# Learned estimates of DFT results for possibly hypothetical materials

- CaAg on InGaAs2(001): ML-r2SCAN areal energy density of the interface -1.3 J m-2